Neural-network predictions.

Calculations on Sc$_{4}$NiGe$_{8}$ (Pmm2) with ML-r2SCAN meta-GGA yield a DOS(E$_{F}$) of 0.329 per eV per atom.
Calculations on GaGeSe$_{2}$ (P$\bar{6}$m2) with ML-r2SCAN meta-GGA yield a stiffness coefficient c$_{11}$ of 91 GPa.